Output of a DFT surrogate for real and hypothetical materials (not simulated directly).

monoclinic Sc9Ga9Fe2Rh4 (space group No. 8) / ML-DFT-r2SCAN / interband ε2 (0.5 eV): 63